Output of a DFT surrogate (not calculations)

| crystal | theory | remark | Young's modulus E [GPa] |
|---|---|---|---|
| a-Ti$_{0.34}$Sb$_{0.1}$Te$_{0.11}$Se$_{0.45}$ | ML-r²SCAN+rVV10 | a learned potential made the glass | 42.8 |
| Co$_{0.75}$Sc$_{0.11}$P$_{0.14}$ metallic glass | ML-r2SCAN | a learned potential made the glass; the modulus is about 15% above a fully relaxed glass's | 144 |
| amorphous Si83Nb10Li7 oxide | ML-r²SCAN+rVV10 | a learned potential made the glass | 63 |
| a-Ti$_{0.7}$Ba$_{0.3}$O$_{1.7}$ | ML-r²SCAN+rVV10 | a learned potential made the glass | 79 |
| a-Nb$_{0.13}$Ge$_{0.63}$Si$_{0.1}$Se$_{0.14}$ | ML-r²SCAN+rVV10 | a learned potential made the glass | 79 |
| amorphous Si64Zn36 oxide | ML-r²SCAN+rVV10 | a learned potential made the glass | 64 |
| amorphous Sb27Se73 | ML-r²SCAN+rVV10 | a learned potential made the glass | 18.2 |
| amorphous Si-Al-Zr-O (cation ratio Si:Al:Zr = 52:31:17) | ML-r²SCAN+rVV10 | a learned potential made the glass | 86 |
| a-Si$_{0.71}$Zr$_{0.15}$Ga$_{0.14}$O$_{1.93}$ | ML-r²SCAN+rVV10 | a learned potential made the glass | 67 |
| a-Ge$_{0.19}$As$_{0.2}$Te$_{0.5}$Se$_{0.11}$ | ML-r²SCAN+rVV10 | a learned potential made the glass | 19.9 |
| a-Zn$_{0.79}$Ga$_{0.17}$Sn$_{0.04}$O$_{1.12}$ | ML-r²SCAN+rVV10 | a learned potential made the glass | 94 |
| a-Ti$_{0.8}$Te$_{0.2}$O$_2$ | ML-r²SCAN+rVV10 | a learned potential made the glass | 95 |
| Ca$_{0.3}$Ti$_{0.17}$Pd$_{0.15}$B$_{0.38}$ metallic glass | ML-r2SCAN | a learned potential made the glass; the modulus is about 15% above a fully relaxed glass's | 60 |
| amorphous N56Al34Zr10 oxide | ML-r²SCAN+rVV10 | a learned potential made the glass | 62 |
| amorphous As17Se67Te16 | ML-r²SCAN+rVV10 | a learned potential made the glass | 14.4 |
| amorphous silicon aluminum oxynitride (Al/(Si+Al) = 0.33, N/(N+O) = 0.28) | ML-r²SCAN+rVV10 | a learned potential made the glass | 134 |